SrCaB4S8 (P2_1/c, #14) | ML-r2SCAN shifted to the HSE06 gap | real part of the complex refractive index at 589 nm 2.30
MgCoAs2O7 (P2_1/c, #14) | ML-r2SCAN+U shifted to the HSE06 gap | real part of the complex refractive index at 589 nm 1.81
Ag3UF12 (P-1, #2) | ML-r2SCAN shifted to the HSE06 gap | real part of the complex refractive index at 589 nm 2.22
CaMoSe3 (P21/c) | ML-r2SCAN+U shifted to the HSE06 gap | real part of the complex refractive index at 589 nm 3.08
Sm2SiO4Te (Pbcm, #57) | ML-r2SCAN shifted to the HSE06 gap | real part of the complex refractive index at 589 nm 2.44
BaMnTeO6 (P-31c) | ML-r2SCAN shifted to the HSE06 gap | real part of the complex refractive index at 589 nm 2.02
Sr3CaO4 (P4/mmm, #123) | ML-r2SCAN+rVV10 shifted to the HSE06 gap | real part of the complex refractive index at 589 nm 1.86
Na5Re2H3F18 (P-1, #2) | ML-r2SCAN shifted to the HSE06 gap | real part of the complex refractive index at 589 nm 1.51